At the ML-r²SCAN level, Zr<sub>12</sub>CuIn<sub>3</sub> intermetallic in P4/mmm, no. 123 shows a least unscreened plasma energy over polarisations of 2.6 eV.